Machine-learning estimates, not calculations

Crystal & Functional & Remark & Work of separation [J/m²] \\
\hline
P63mc PbI2(0001) on Fm-3m RbF(100) & ML-estimated r2SCAN+rVV10 & - & 0.2 \\
tetragonal lithium cyanamide (101)/orthorhombic potassium trisulfide (100) interface & ML-estimated r2SCAN+rVV10 & - & 0.3 \\
cubic ScPt3 (110)/orthorhombic silicon diselenide (110) interface & ML-estimated r2SCAN+rVV10 & this method failed a lab check: work of separation & 1.4 \\
cubic ruthenium monosilicide (110)/orthorhombic LiC (101) interface & ML-estimated r2SCAN+rVV10 & - & 1.4 \\
spinel magnesium orthogermanate (111)/hexagonal InGaO3 (0001) interface & ML-estimated r2SCAN+rVV10 & - & 2.7 \\
hexagonal pentatitanium trisilicide (10-10)/cubic niobium-tin (110) interface & ML-estimated r2SCAN+rVV10 & - & 5.3 \\
cubic niobium-tin (100)/monoclinic cobalt monogermanide (001) interface & ML-estimated r2SCAN+rVV10 & - & 4.3 \\
cubic lanthanum tristannide (100)/cubic cadmium telluride (100) interface & ML-estimated r2SCAN+rVV10 & this method failed a lab check: work of separation & 1.1 \\
tetragonal tantalum phosphide (001)/orthorhombic Pt2Ge3 (001) interface & ML-estimated r2SCAN+rVV10 & - & 3.9 \\
cubic holmium monotelluride (100)/rhombohedral iridium trifluoride (10-11) interface & ML-estimated r2SCAN+rVV10 & this method failed a lab check: work of separation & 3 \\
orthorhombic dinickel germanide (100)/tetragonal titanium trialuminide (112) interface & ML-estimated r2SCAN+rVV10 & - & 3.2 \\
L12 ThRh3 (100)/rhombohedral molybdenum diboride (10-11) interface & ML-estimated r2SCAN+rVV10 & - & 5.5 \\
nickel monoaluminide (110)/strontium molybdate (112) & ML-estimated r2SCAN+rVV10 & this method failed a lab check: a work of adhesion's change between two substrates & 0.8 \\
Pu2C3-type yttrium sesquicarbide (100)/L12 HfIr3 (100) interface & ML-estimated r2SCAN+rVV10 & - & 3.9 \\
body-centered tetragonal indium (001)/hexagonal zinc oxide (0001)B interface & ML-estimated r2SCAN+rVV10 & this method failed a lab check: work of separation & 1.5 \\
Fm-3m ThO2(111) on P4/nmm AgLaOS(001) & ML-estimated r2SCAN+rVV10 & - & 0.8 \\